compound & space group & case & theory & remark & (1-/0) thermodynamic transition level above the valence band edge [eV] \\
\hline
BPO4 & I-4 & C on O's site & ML-r2SCAN with HSE06 band edges & further charges may be stable & 5.63 \\
barium diselenide & C2/c & N at the Se position (N_Se) & ML-r2SCAN+rVV10 with HSE06 band edges & further charges may be stable & 1.23 \\